{"formula": "strontium platinum titanium oxide Sr4PtTi3O12", "sg": "P4/m", "xc": "ML-r2SCAN meta-GGA", "polaron binding energy E_pol (electron) [meV]": 133}
{"formula": "Mg-Mn-Ga-Ni compound MgMn6GaNi5", "sg": "Cm", "xc": "ML-r2SCAN meta-GGA", "N(E_F) [per eV per atom]": 0.455}
{"formula": "silver scandium fluoride AgScF4", "sg": "C2/c", "xc": "ML-r2SCAN meta-GGA", "predicted change in the smallest direct energy gap per unit volumetric strain [eV]": 1.43}
{"formula": "Y9Al3Cu12Sn2Ru", "sg": "P4mm", "xc": "ML-r2SCAN meta-GGA", "Im ε_inter at ħω = 1 eV": 33.8}
{"formula": "tin boride SnB6", "sg": "R-3m", "xc": "ML-r2SCAN meta-GGA", "electrical resistivity times electron mean free path (ρ·λ) for transport along the best axis [×10⁻¹⁶ Ω m²]": 19.0}
{"formula": "strontium magnesium bismuth antimonide Sr2MgBiSb", "sg": "Cmc21", "xc": "ML-r²SCAN+rVV10 shifted to the HSE06 gap", "η_max of an ideal 0.5 μm thick solar cell (direct transitions only) [%]": 22.4}
{"formula": "Mg6Ti12Zn2Sb6O41", "sg": "P42/mmc", "xc": "ML-r2SCAN meta-GGA", "density [g/cm^3]": 4.56}
{"formula": "strontium indium rhodium oxide Sr3InRhO6", "sg": "R-3c", "xc": "ML-r²SCAN+U", "hole DOS effective mass [m_e]": 7.6}
{"formula": "Ca2GaSnBSbS8", "sg": "P21", "xc": "ML-r²SCAN+rVV10", "Debye temperature [K]": 269}
{"formula": "Lu-Ni-Ga compound LuNiGa", "sg": "Pnma", "xc": "ML-r2SCAN meta-GGA", "reflectance at the dip [%]": 46.1}
{"formula": "AgZnGaSe3", "sg": "Cm", "case": "neutral Ag vacancy", "xc": "ML-r²SCAN+rVV10", "change in total supercell magnetisation on introducing a vacancy [μ_B]": -0.001}
{"formula": "La-Ca-Mg compound La14CaMg", "sg": "P4/mmm", "xc": "ML-r2SCAN meta-GGA", "−ε′/ε″ (633 nm)": 0.86}